Rough figures, taken from calculations and perturbed at random.

Our approximate HSE06 estimate of the metastable trap depth E<sub>c</sub> − E<sub>t</sub> (+/0) for Si on C's site next to interstitial H in 4H-SiC (P63mc) is 0.66 eV.
When Al on Hf's site next to Si on Hf's site in HfO2 (Pca21) is treated with approximate HSE06, the metastable trap depth E<sub>c</sub> − E<sub>t</sub> (2-/3-) is 1.27 eV.
Q: What is the approximate HSE06 metastable trap depth E<sub>c</sub> − E<sub>t</sub> (-/2-) for the O self-interstitial next to Al on the La site (O<sub>i</sub>–Al<sub>La</sub>) in A-type La<sub>2</sub>O<sub>3</sub>? A: about 3.54 eV.
Approximate HSE06 | Li on the Ga site next to C on the O site (Li<sub>Ga</sub>–C<sub>O</sub>) in β-Ga<sub>2</sub>O<sub>3</sub> | metastable trap depth E<sub>c</sub> − E<sub>t</sub> (3+/2+) | about 1.6 eV
Density functional theory with approximate HSE06 puts the metastable trap depth E<sub>c</sub> − E<sub>t</sub> (+/0) for N on the O site next to Ca on the Ga site (N<sub>O</sub>–Ca<sub>Ga</sub>) in beta-Ga<sub>2</sub>O<sub>3</sub> (remark: Ca_Ga–N_O(+1) has rearranged away from the named sites; the host may rearrange around Ca_Ga–N_O(+1)) at 2.18 eV.
Based on approximate HSE06, the metastable trap depth E<sub>c</sub> − E<sub>t</sub> (0/-) for F on the O site (F<sub>O</sub>) in zircon-type ZrSiO<sub>4</sub> (remark: the host may rearrange around F_O(-1)) is estimated at 1.64 eV.
Within approximate HSE06, the metastable trap depth E<sub>c</sub> − E<sub>t</sub> (2-/3-) for a vacant Ga site (Va<sub>Ga</sub>) in ZnGaInO<sub>4</sub> (No. 10, atomically ordered alloy) (remark: v_Ga can rearrange into a lower defect) comes to about 1.33 eV.
The metastable trap depth E<sub>c</sub> − E<sub>t</sub> (0/-) for the O self-interstitial next to Sn on the In site (O<sub>i</sub>–Sn<sub>In</sub>) in c-In<sub>2</sub>O<sub>3</sub>, according to approximate HSE06, is about 1.23 eV.
Method: approximate HSE06; property: metastable trap depth E<sub>c</sub> − E<sub>t</sub> (0/-); structure: N on the O site next to Al on the Ti site (N<sub>O</sub>–Al<sub>Ti</sub>) in anatase TiO<sub>2</sub> (No. 141) (remark: the host may rearrange around Al_Ti–N_O(0)); value: about 1.3 eV.
Method: approximate HSE06; property: metastable trap depth E<sub>c</sub> − E<sub>t</sub> (3+/2+); structure: Ge on the Ga site next to C on the O site (Ge<sub>Ga</sub>–C<sub>O</sub>) in β-Ga<sub>2</sub>O<sub>3</sub>; value: 2.4 eV.
Q: What is the approximate HSE06 metastable trap depth E<sub>c</sub> − E<sub>t</sub> (7-/8-) for Ta on the Hf site next to Sc on the Hf site (Ta<sub>Hf</sub>–Sc<sub>Hf</sub>) in o-HfO<sub>2</sub> (No. 29) (remark: some electrons of Sc_Hf–Ta_Hf(-8) may be the host's own; Sc_Hf–Ta_Hf(-8) may not be converged)? A: about -0.17 eV.
This section concerns a vacancy of O next to interstitial H in rutile GeO2 (P42/mnm), whose metastable trap depth E<sub>c</sub> − E<sub>t</sub> (3+/2+) in approximate HSE06 is 1.44 eV.
We consider Lu on Hf's site next to Mg on Hf's site in monoclinic HfO2 (P21/c) (remark: the host may rearrange around Lu_Hf–Mg_Hf(-1)), for which the approximate HSE06 metastable trap depth E<sub>c</sub> − E<sub>t</sub> (-/2-) is about 4.0 eV.
Approximate HSE06 metastable trap depth E<sub>c</sub> − E<sub>t</sub> (0/-) for a vacant Zn site next to Cl on the S site (Va<sub>Zn</sub>–Cl<sub>S</sub>) in cubic ZnS: about 2.86 eV.
